A fitted model's guesses for real and hypothetical materials (not first-principles results):

Calculations on SrCd2(VO4)2 [P-1] with ML-r2SCAN+U yield a shear modulus of 26.6 GPa.
Calculations on cubic Ba₂YBe₂₆Cr₃ [Fm3̄m] with ML-r²SCAN yield a shear modulus of 79 GPa.
With ML-r²SCAN, we obtain for tetragonal TaNb₃Al₂Ni₄Pt₂ [I4̄m2] a phonon-limited resistivity at 300 K of 73 μΩ cm.
With ML-r2SCAN+U, we obtain for ZrVTeO6 [P-4] a mean electron effective mass of 2.54 m_e.
Calculations on an Ag-on-Rh antisite defect (Ag_Rh) in rhombohedral AgRhO₂ [R3̄m] with ML-r2SCAN with HSE06 band edges (remark: further charges may be stable) yield a transition level above valence band (0/-1) of 1.19 eV.
With ML-r²SCAN, we obtain for tetragonal LaInW₂O₈ [I4̄] a hole mass of 2.79 m_e.
Calculations on monoclinic BaAg₂SiTeS₃ [Cm] with ML-r2SCAN+rVV10 yield a shear modulus of 17.5 GPa.
With ML-r2SCAN+rVV10, we obtain for amorphous GaGeS (atomic ratio Ga:Ge:S = 37:23:40) (remark: a learned potential made the glass) a density of 4.10 g/cm³.
With ML-r2SCAN+rVV10 with HSE06 band edges, we obtain for the rock-salt NaI(100)/tetragonal Ga₂AsP(100) [zincblende (110)] heterointerface a valence offset (film less substrate) of -1.42 eV.
With ML-r²SCAN, we obtain for Mo₃V/a-ZrO₂, interfacial oxygen 4.5 nm⁻² (remark: a learned potential made the glass) a unrelaxed work of separation of 3.15 J/m².
Calculations on a neutral vacant O site (Vac_O) in tetragonal Ra₂ZnGe₂OS₆ [P4̄2₁m] (O-rich conditions) with ML-r²SCAN yield a formation energy of 3.37 eV.
With ML-r²SCAN, we obtain for amorphous SiO₂/HfO₂ with a mixed-oxide dipole layer (75% Th, 25% Ce) (remark: a learned potential made the glass; this method failed a lab check; the HfO2 is largely crystalline) a threshold shift of -0.440 V.
With ML-r2SCAN with HSE06 band edges, we obtain for Ta₂Co on a SiGe(001) substrate (remark: this method failed a lab check) an electron barrier of 0.66 eV.
Calculations on monoclinic NaLi₃Si₈P₁₂ [P2₁] with ML-HSE yield an estimated band gap of 1.87 eV.
With ML-r2SCAN+rVV10, we obtain for cubic In₂O₃(100)/monoclinic NbAs₂(001) (remark: this method failed a lab check) a work of separation of 2.51 J/m².
With ML-r2SCAN with HSE06's shift, we obtain for amorphous KSbSe (atomic ratio K:Sb:Se = 40:25:35) (remark: a learned potential made the glass; this method failed a lab check) an estimated Tauc gap of 1.67 eV.